At the ML-r2SCAN+rVV10 level, the (132) surface of Cd2ZnS3 (space group Imm2, orthorhombic) shows a surface energy of 0.6 J/m2. According to ML-r2SCAN meta-GGA, the (001) surface of NaSr4LiBi2Te2 (space group P-1, triclinic) has a surface energy of 0.4 J/m2.